To the reader: each result here is what a machine-learned model estimates the named functional would give, not a calculation or measurement. Some random noise has been added.

Using estimated HSE06, we find that the binding energy (positive if they attract) (between neutral defects) for the manganese-tin pair (MnN–SnSi) in sinoite (disilicon dinitride oxide) is 1.5 eV.
The neutral binding energy (referenced to the two isolated neutral defects, positive if pairing is favoured) that estimated HSE06 assigns to 1L MoS2 with substitutional Mg on the Mo site sitting right next to the Ag_Mo substitutional defect is 1.0 eV.
The entry for P on S's site next to interstitial Cr in 2H-MoS2 (P63/mmc) records the estimated HSE06 E<sub>bind</sub> for neutral defects (positive = bound) as 1.93 eV.
The estimated HSE06 association energy for neutral defects (energy cost of separating the pair) for Au on Ce's site next to interstitial Li in ceria (CeO2) (Fm-3m) is 4.4 eV.
Note on a nearest-neighbor Br_N–Fe_i pair in zinc-blende boron nitride: complex binding energy (neutral defects, positive means attraction) with estimated HSE06 is -0.5 eV.
For interstitial Cu next to interstitial Zr in rutile SnO2 (P42/mnm), we find the estimated HSE06 binding energy (neutral defects, isolated defects minus complex) to be -0.1 eV.
The estimated HSE06 data give the binding energy (positive if they attract) (between neutral defects) for the Br–W complex (Br_N–Wᵢ) in hexagonal boron nitride as 2.0 eV.
Turning to interstitial Fe next to interstitial S in zinc-blende InP (F-43m), the estimated HSE06 complex binding energy (neutral pair from neutral constituents, energy cost of separating the pair) amounts to 1.9 eV.
We consider a pair made of a substitutional As impurity at the O site and an interstitial Ti atom (As_O–Ti_i) in tetragonal SnO, for which the estimated HSE06 pair binding energy (> 0 is attractive) for neutral pair from neutral constituents is 0.5 eV.
With exchange and correlation described by estimated HSE06, the complex binding energy (neutral defects, positive if bound) for an iron interstitial paired with a zinc interstitial (Fe_i–Zn_i) in C (No. 227) is about 4.5 eV.
